Estimated by a model fitted to DFT

Formula, Case, Theory, Result
quartz-type GeO2, complex of C in place of one O atom and a Mg_Ge substitution, ML-estimated HSE06, pair binding energy (C_O(0) + Mg_Ge(-1) → C_O–Mg_Ge(-1)) 1.56 eV
fluorite CaF2, P on the Ca sublattice next to Y at a site normally held by Ca, ML-HSE06, "energy lowering upon pairing, P_Ca(-1) + Y_Ca(+1) → P_Ca–Y_Ca(0) 0.71 eV"